{"compound": "orthorhombic AlGe2As", "space_group": "Fddd, No. 70", "method": "ML-r2SCAN+rVV10", "remark": "without LO-TO splitting", "top zone-centre optical mode [cm-1]": 381}
{"compound": "orthorhombic TiAl2CaO6", "space_group": "Pbca, No. 61", "method": "ML-r²SCAN", "remark": "without LO-TO splitting", "top zone-centre optical mode [cm-1]": 916}
{"compound": "orthorhombic PdCs2As2", "space_group": "Cmcm, No. 63", "method": "ML-r2SCAN+rVV10", "remark": "without LO-TO splitting", "top zone-centre optical mode [cm-1]": 292}
{"compound": "cubic Co2SrO4", "space_group": "Fd-3m, No. 227", "method": "ML-r²SCAN", "remark": "without LO-TO splitting", "top zone-centre optical mode [cm-1]": 667}
{"compound": "hexagonal Mo2Ti3C3N2", "space_group": "P63/mmc, No. 194", "method": "ML-r²SCAN", "remark": "without LO-TO splitting", "top zone-centre optical mode [cm-1]": 741}
{"compound": "triclinic Hg3Tl4SrBr12", "space_group": "P-1, No. 2", "method": "ML-r2SCAN+rVV10", "remark": "without LO-TO splitting", "top zone-centre optical mode [cm-1]": 200}
{"compound": "orthorhombic Mn2Ti2SbO10", "space_group": "Cmmm, No. 65", "method": "ML-r2SCAN+U", "remark": "without LO-TO splitting", "top zone-centre optical mode [cm-1]": 790}
{"compound": "cubic Ru3TmC", "space_group": "Pm-3m, No. 221", "method": "ML-r²SCAN", "remark": "without LO-TO splitting", "top zone-centre optical mode [cm-1]": 480}
{"compound": "orthorhombic LiMgPO4·H2O", "space_group": "Pna21, No. 33", "method": "ML-r²SCAN", "remark": "without LO-TO splitting", "top zone-centre optical mode [cm-1]": 3653}
{"compound": "rhombohedral RhGaZn3O6", "space_group": "R-3c, No. 167", "method": "ML-r²SCAN", "remark": "without LO-TO splitting", "top zone-centre optical mode [cm-1]": 657}
{"compound": "Zn2HgTe3", "space_group": "Cc", "method": "ML-r2SCAN+rVV10", "remark": "without LO-TO splitting", "top zone-centre optical mode [cm-1]": 184}
{"compound": "monoclinic Sc2Lu6Se9O3", "space_group": "C2/m, No. 12", "method": "ML-r²SCAN", "remark": "without LO-TO splitting", "top zone-centre optical mode [cm-1]": 550}
{"compound": "monoclinic Co3Mn5Mg3Ba2F26", "space_group": "P21/m, No. 11", "method": "ML-r2SCAN+U", "remark": "without LO-TO splitting", "top zone-centre optical mode [cm-1]": 548}
{"compound": "Ga3VO6", "space_group": "C2/m", "method": "ML-r2SCAN+U", "remark": "without LO-TO splitting", "top zone-centre optical mode [cm-1]": 762}
{"compound": "orthorhombic Ti5Al4Mg2O18", "space_group": "Cccm, No. 66", "method": "ML-r²SCAN", "remark": "without LO-TO splitting", "top zone-centre optical mode [cm-1]": 931}
{"compound": "rhombohedral MgC2S2O6Cl6", "space_group": "R-3, No. 148", "method": "ML-r2SCAN+rVV10", "remark": "without LO-TO splitting", "top zone-centre optical mode [cm-1]": 1323}
{"compound": "tetragonal lanthanum indium oxide", "space_group": "P4/n, No. 85", "method": "ML-r2SCAN0", "remark": "without LO-TO splitting", "top zone-centre optical mode [cm-1]": 649}
{"compound": "tetragonal TaCrBa2O6", "space_group": "I4/m, No. 87", "method": "ML-r2SCAN+U", "remark": "without LO-TO splitting", "top zone-centre optical mode [cm-1]": 806}
{"compound": "orthorhombic CdMg2SeS2", "space_group": "Cmc21, No. 36", "method": "ML-r2SCAN+rVV10", "remark": "without LO-TO splitting", "top zone-centre optical mode [cm-1]": 348}
{"compound": "hexagonal niobium monotelluride", "space_group": "P-6m2, No. 187", "method": "ML-r²SCAN", "remark": "without LO-TO splitting", "top zone-centre optical mode [cm-1]": 203}
{"compound": "monoclinic RuScLa2O6", "space_group": "C2/m, No. 12", "method": "ML-PBEsol+U", "remark": "without LO-TO splitting", "top zone-centre optical mode [cm-1]": 696}
{"compound": "cubic PbHgSe2", "space_group": "P213, No. 198", "method": "ML-r2SCANh", "remark": "without LO-TO splitting", "top zone-centre optical mode [cm-1]": 181}
{"compound": "NiCr2S4", "space_group": "C2/m", "method": "ML-r²SCAN", "remark": "without LO-TO splitting", "top zone-centre optical mode [cm-1]": 378}
{"compound": "K4CaMg3F12", "space_group": "R-3m", "method": "ML-r²SCAN", "remark": "without LO-TO splitting", "top zone-centre optical mode [cm-1]": 558}